{"formula": "Fe(110)/SnO2(100) stack", "xc": "ML-r²SCAN+rVV10 with HSE06 band edges", "Schottky barrier Φ_n [eV]": -0.4}
{"formula": "Sb(0001)/MgO(110) stack", "xc": "ML-r²SCAN+rVV10 with HSE06 band edges", "Schottky barrier Φ_n [eV]": 3.9}